Every entry in this file is a machine-learned estimate of what the listed functional would return, not a calculated or measured result. Some random noise has been added.

Based on ML-predicted HSE06, the binding energy (separated minus paired, all defects neutral) for one Au atom in an interstitial position adjacent to Cr substituting for La in rhombohedral LaAlO3 is estimated at 3.9 eV.
When an interstitial Ag atom in the first coordination shell of H at an interstitial site in CaF2 is treated with ML-predicted HSE06, the pair dissociation energy (energy needed to split the neutral pair into isolated neutral defects) is 0.4 eV.
With ML-predicted HSE06, the trap binding energy (last interstitial only, all species neutral, positive if trapped) for the complex formed when an interstitial Sc atom joins a vacancy whose nearest neighbours include three N in Si is 3.52 eV.
At the ML-predicted HSE06 level, the pairwise binding energy for a complex of the Li interstitial and a single Co atom replacing Si at nearest-neighbour separation in 3C-SiC (remark: all defects neutral) is 2.28 eV.
The relaxed work of separation obtained with ML-predicted r2SCAN for the AgMg(110)/CuAl2-type W2B(101) interface after the addition of 3.3 atoms/nm² of C (remark: not checked against measurements) is about 2.0 J/m².
The ML-predicted r2SCAN functional places the relaxed separation energy per unit area for In(101) on B-ended CuAl2-type Mo2B(001) with C at an areal density of 12.0 nm^-2 where the two meet (remark: not checked against measurements) at about 0.7 J/m².
For a system consisting of Ni(001) on corundum-type Al2O3(11-20) with 11.2 atoms/nm² of P where the two meet (remark: this method failed a lab check: a work of adhesion's change between two substrates), the ML-predicted r2SCAN+rVV10 work of separation (relaxed separated slabs minus the joined interface, per unit area, with the impurity on its preferred side) is about 0.8 J/m2.
The ML-predicted HSE06 result for the defect-pair binding energy of the nearest-neighbour configuration of the Al_Si substitutional defect and the Cu_i defect in silicon (remark: all defects neutral) is about 1.32 eV.
Density functional theory with ML-predicted r2SCAN puts the relaxed separation work for the Rh(001)/HfO2(-111) (baddeleyite structure) boundary decorated with 2/3 ML of F (remark: not checked against measurements) at 1.17 J/m2.
The value we adopt for the ML-predicted r2SCAN best-site segregation energy of the Be_Si substitutional defect at an interface site in the ZrSi/Si(110) stack (remark: an idealized interface) is -2.4 eV.
Property: total cluster binding energy; system: a vacancy whose nearest neighbours include one Te and one Al in silicon (remark: all defects neutral); ML-predicted HSE06 value: 4.4 eV.
The value we adopt for the ML-predicted HSE06 pairwise binding energy of an interstitial H atom as a nearest neighbour of Ni occupying one Si site in SiGe, ordered as zinc blende (the real alloy is random) (remark: all defects neutral) is 2.05 eV.
[ML-predicted r2SCAN] The dopant segregation energy for Au at an interstitial site at the plane of contact between ScAl3 and SiGe(001) (remark: an idealized interface) is -2.9 eV.
The ML-predicted r2SCAN functional places the segregation energy (final minus initial energy as the dopant leaves the semiconductor interior for the best interface site) for an extra W atom between lattice sites at the boundary between SiGe(001) and a film of Y3Si5 (remark: an idealized interface) at -1.4 eV.
Entry for a layer of Nb(110) on a substrate of SrO-ended cubic perovskite-type SrTiO3(001) with B at a coverage of 0.80 ML sandwiched between them (remark: not checked against measurements): ML-predicted r2SCAN relaxed work of separation = about 1.50 J/m².
Entry for an extra Ag atom on the monolayer and C on the Mo sublattice on neighbouring sites in monolayer MoSe2 (remark: all defects neutral): ML-predicted HSE06 defect-defect binding energy = 2.2 eV.
ML-predicted r2SCAN puts the interface segregation energy for one N atom in place of a host Si atom located at the Si(111)/Y5Ge3 (Mn5Si3 type) boundary (remark: an idealized interface) at about -3.3 eV.
We report the ML-predicted HSE06 pair binding energy (neutral charge states, negative if unbound) for Zr on the Si sublattice and substitutional La on the Si site in adjacent positions in the SiGe, ordered as zinc blende (the real alloy is random) lattice as 1.90 eV.
